Neural-network predictions for materials that may not exist.

* AlF3 (space group Cmcm), Ti on Al's site: ML-r2SCAN with HSE06 band edges (remark: further charges may be stable) acceptor level (0/−) above Ev 8.48 eV
* R-3c AlF3(10-14) on P-3m1 Ho2O2Se(0001): ML-r2SCAN+rVV10 with HSE06 band edges (remark: 4f levels left out) valence band offset of AlF3 with respect to Ho2O2Se -6.11 eV
* TmGaSi (space group I41md): ML-r2SCAN meta-GGA formation energy per atom -0.67 eV/atom
* Lu2HgS4 (lutetium mercury sulfide) (space group Fd-3m), temperature: 300: ML-r2SCAN+rVV10 isotropic average of the lattice thermal conductivity tensor at 300 K without isotopic disorder (phonon Boltzmann equation, r2SCAN meta-GGA) 2.17 W/mK
* BaPdAs (barium palladium arsenide) (space group P63/mmc), As_i migration, path: the easiest: ML-r2SCAN+rVV10 on a learned potential's paths diffusion barrier 0.56 eV
* AuSn/AlGaN2 (10-10): ML-r2SCAN with HSE06 band edges (remark: this method failed a lab check) Schottky barrier height for electrons 1.88 eV
* Al2GeSe (space group Pna21), (210) surface: ML-r2SCAN meta-GGA surface energy 0.68 J m-2
* Al (space group Fm-3m), (211) surface: ML-r2SCAN+rVV10 surface energy 1.26 J m-2
* a-Se0.76As0.12Ge0.07Ga0.05: ML-r2SCAN+D3 (remark: a learned potential made the glass) estimated band gap excluding tail states 1.59 eV
* Na2CdTiSe4 (sodium cadmium titanium selenide) (space group I-42m): ML-HSE06 hybrid DFT estimated band-gap energy 2.43 eV
* In0.75Ga0.25As0.6875P0.3125/In0.1875Al0.6875Ga0.125Sb on a (001) AlAs substrate: ML-HSE06 with spin–orbit coupling (remark: this method failed a lab check) conduction band offset of In0.1875Al0.6875Ga0.125Sb with respect to In0.75Ga0.25As0.6875P0.3125 0.42 eV
* Hf3NbC2 (space group R-3m), (0001) surface: ML-r2SCAN meta-GGA work function Φ 4.64 eV